Machine-learning estimates, not calculations

Formula; System; Functional; Binding energy (attraction positive) for B_Hf(-1) + N_O(-1) → B_Hf–N_O(-2) [eV]
polar orthorhombic HfO2; substitutional N on the O site and the B_Hf substitutional defect on neighbouring sites; ML-HSE06; 0.18